Machine-learning estimates, not calculations

At the ML-HSE06 level, an extra, interstitial K atom beside Be substituting for C in C (space group Fd-3m) shows a binding energy (positive if they attract) (Be_C(0) + K_i(+1) → Be_C–K_i(+1)) of 2.2 eV.
According to estimated HSE06, a single In atom replacing La next to the Si-on-La substitution in rhombohedral LaAlO3 (space group R-3c) has a binding energy in the neutral charge state of 0.17 eV.